# Estimates from a network trained on simulations for possibly hypothetical materials (not first-principles results)

Pnma Sr3SiO(001) on a P63/mmc CuScO2(10-10) substrate / ML-r2SCAN+rVV10 (remark: this method failed a lab check) / ideal work of separation 0.9 J/m2
R-3 La4Ti3O12(0001) on a R-3m Sr2NI(11-20) substrate, coincidence cell 2 / ML-r2SCAN+rVV10 (remark: this method failed a lab check) / ideal work of separation 1.1 J/m2
Fm-3m Rh2P(100) on a Pnma TiSi(001) substrate / ML-r2SCAN+rVV10 (remark: this method failed a lab check) / ideal work of separation 4.7 J/m2
Fm-3m PbSe(100) on P-3m1 La2O3(01-11) / ML-r2SCAN+rVV10 (remark: this method failed a lab check) / ideal work of separation 0.6 J/m2
P63/mcm Nb5N6(10-10) on an I-42d AgInTe2(001) substrate / ML-r2SCAN+rVV10 (remark: this method failed a lab check) / ideal work of separation 2.0 J/m2
P41212 Ti5Si4(001) on an Imm2 Cu2SnTe3(101) substrate / ML-r2SCAN+rVV10 (remark: this method failed a lab check) / ideal work of separation 2.2 J/m2
I4/mmm NbPd3(112) on a F-43m ScNiBi(110) substrate / ML-r2SCAN+rVV10 (remark: this method failed a lab check) / ideal work of separation 3.1 J/m2
Fm-3m CaF2(111) on a C2/m In2Si2O7(110) substrate / ML-r2SCAN+rVV10 (remark: this method failed a lab check) / ideal work of separation 1.1 J/m2
P4/nmm LaOCl(001) on a Fd-3m Ge(111) substrate / ML-r2SCAN+rVV10 (remark: this method failed a lab check) / ideal work of separation 0.4 J/m2
R-3m PdCoO2(01-12) on a Pm-3m AuZn(111) substrate / ML-r2SCAN+rVV10 (remark: this method failed a lab check) / ideal work of separation 1.7 J/m2
Pm-3m NiAl(110) on a Pm-3m ScRh3(110) substrate / ML-r2SCAN+rVV10 (remark: this method failed a lab check) / ideal work of separation 4.2 J/m2
Fm-3m Cu(100) on a Pmc21 AlGaN2(100) [wurtzite (11-20)] substrate / ML-r2SCAN+rVV10 (remark: this method failed a lab check) / ideal work of separation 2.0 J/m2
P42/mnm CoF2(110) on a P3121 Te(10-10) substrate / ML-r2SCAN+rVV10 (remark: this method failed a lab check) / ideal work of separation 0.4 J/m2
P-62m Pd2Si(10-10) on a R-3c Al2O3(0001) substrate / ML-r2SCAN+rVV10 (remark: this method failed a lab check) / ideal work of separation 1.5 J/m2
P-4m2 InGaP2(100) [zincblende (110)] on a P-31m BaSb2O6(10-11) substrate / ML-r2SCAN+rVV10 (remark: this method failed a lab check) / ideal work of separation 1.0 J/m2
R-3m CdCl2(0001) on Fm-3m CaO(100) / ML-r2SCAN+rVV10 (remark: this method failed a lab check) / ideal work of separation 0.3 J/m2
R-3m NaTmS2(0001) on a P63/mmc YCuO2(10-10) substrate / ML-r2SCAN+rVV10 (remark: this method failed a lab check) / ideal work of separation 0.4 J/m2
Fm-3m MgSe(100) on a F-43m GaP(110) substrate / ML-r2SCAN+rVV10 (remark: this method failed a lab check) / ideal work of separation 0.6 J/m2
P6/mmm LaZn5(10-10) on a P6/mmm HfB2(0001) substrate / ML-r2SCAN+rVV10 (remark: this method failed a lab check) / ideal work of separation 4.0 J/m2
P63/mmc Ru(0001) on a Cmcm NiB(111) substrate / ML-r2SCAN+rVV10 (remark: this method failed a lab check) / ideal work of separation 4.6 J/m2
C2/m NbTe2(20-1) on a P4/mmm MnPd(110) substrate / ML-r2SCAN+rVV10 (remark: this method failed a lab check) / ideal work of separation 1.4 J/m2
Imma SiB3(010) on Cmc21 Sr2Nb2O7(010) / ML-r2SCAN+rVV10 (remark: this method failed a lab check) / ideal work of separation 1.3 J/m2
P63/mmc V2AlC(0001) on a R-3m Sr2NBr(10-14) substrate / ML-r2SCAN+rVV10 (remark: this method failed a lab check) / ideal work of separation 1.5 J/m2
P42/nmc HfO2(001) on a P63/mmc BaNiO3(10-10) substrate / ML-r2SCAN+rVV10 (remark: this method failed a lab check) / ideal work of separation 0.8 J/m2